According to ML-r2SCAN+rVV10, the (001) surface of LiCd2GaS4 (I-42m) has a surface energy of 0.78 J/m2.